melt-quenched amorphous 75.8TeO2–16.1Nb2O5–8.1Al2O3 (mol%)
functional: ML-DFT-r2SCAN
remark: a learned potential made the glass
ε(0): 20.5

amorphous Si67Ca26B7 oxynitride with 31% N
functional: ML-DFT-r2SCAN
remark: a learned potential made the glass
ε(0): 7.9

amorphous Ni67Si33 oxide
functional: ML-DFT-r2SCAN
remark: a learned potential made the glass
ε(0): 8.5

non-crystalline Ga$_{0.46}$In$_{0.23}$Ge$_{0.21}$Zn$_{0.1}$O$_{1.56}$
functional: ML-DFT-r2SCAN
remark: a learned potential made the glass
ε(0): 11.9

amorphous Hf39Y33Zr28 oxide
functional: ML-DFT-r2SCAN
remark: a learned potential made the glass
ε(0): 20.7

non-crystalline Si$_{0.63}$Se$_{0.37}$
functional: ML-DFT-r2SCAN
remark: a learned potential made the glass
ε(0): 9.5

non-crystalline Hf$_{0.47}$Ta$_{0.39}$Y$_{0.14}$O$_{2.12}$
functional: ML-DFT-r2SCAN
remark: a learned potential made the glass
ε(0): 19.1

non-crystalline Ta$_{0.87}$Ti$_{0.08}$Hf$_{0.05}$O$_{2.43}$
functional: ML-DFT-r2SCAN
remark: a learned potential made the glass
ε(0): 19.6